Estimated by a model fitted to DFT

Crystal, Space group, System, Theory, Remark, Result
alpha-quartz SiO2, P3221, Hf on Si's site next to interstitial Fe, ML-estimated HSE06, shallow levels aren't counted, (2+/+) thermodynamic transition level above the valence band edge 1.52 eV
MgO, Fm-3m, Ti on Mg's site next to interstitial Cu, ML-predicted HSE06, -, "Eb (Fermi energy at the valence band edge, isolated defects minus complex) -1.81 eV"
wurtzite BeO, P63mc, Mo on Be's site next to interstitial H, ML-HSE06, -, "Eb (Mo(Be)^{0} + H(i)^{-} ⇌ (Mo(Be)–H(i))^{-}, isolated defects minus complex) 1.44 eV"
Si, -, tellurium–oxygen complex (Te(Si)–O(Si)), estimated HSE06, -, "Eb (O(Si)^{0} + Te(Si)^{0} ⇌ (O(Si)–Te(Si))^{0}, isolated defects minus complex) 2.56 eV"
cubic BAs, F-43m, "vacancy-assisted diffusion of substitutional lutetium on boron sites, zinc-blende, charge state -1", ML-estimated r²SCAN, -, migration barrier 3.78 eV
rutile GeO2, P42/mnm, fluorine–boron complex (F(i)–B(Ge)), surrogate HSE06, -, "Eb (B(Ge)^{0} + F(i)^{0} ⇌ (B(Ge)–F(i))^{0}, isolated defects minus complex) 1.67 eV"
monoclinic ZrO2, P21/c, Si on Zr's site next to interstitial C, ML-predicted HSE06, -, "Eb (Fermi energy at the conduction band edge, isolated defects minus complex) 0.78 eV"
A-La2O3, -, sodium–manganese complex (Na(i)–Mn(La)), ML-predicted HSE06, shallow levels aren't counted, (+/0) thermodynamic transition level above the valence band edge 2.32 eV
GaSb, F-43m, "Mo migration by the interstitial mechanism, zinc-blende, charge +3", surrogate HSE06, -, migration barrier 1.49 eV
baddeleyite-type HfO2, -, tungsten–tungsten complex (W(Hf)–W(Hf)), ML-HSE06, -, "Eb (W(Hf)^{+} + W(Hf)^{2+} ⇌ (W(Hf)–W(Hf))^{3+}, isolated defects minus complex) -0.14 eV"
cubic Cu2O, Pn-3m, "cobalt diffusing interstitially, cuprite, charge state +2", surrogate HSE06, -, migration barrier 0.64 eV
wurtzite AlN, P63mc, Nb on Al's site next to interstitial O, estimated HSE06, -, "Eb (Nb(Al)^{+} + O(i)^{2-} ⇌ (Nb(Al)–O(i))^{-}, isolated defects minus complex) 2 eV"
β-Ga2O3, -, tantalum–sulfur complex (Ta(Ga)–S(O)), ML-estimated HSE06, -, "Eb (Fermi level at the host's own trapped hole's level, isolated defects minus complex) -2.12 eV"
monoclinic Al2O3, C2/m, "silver diffusing interstitially, θ-phase, charge state +2", ML-HSE06, -, migration barrier 0.47 eV
alpha-CaF2, -, selenium–gallium complex (Se(F)–Ga(Ca)), surrogate HSE06, -, "Eb (neutral pair from neutral constituents, isolated defects minus complex) 5.2 eV"
2H-WSe2, P63/mmc, B on W's site next to Cl on Se's site, estimated HSE06, shallow levels aren't counted, (−/2−) thermodynamic transition level below the conduction band edge 0.7 eV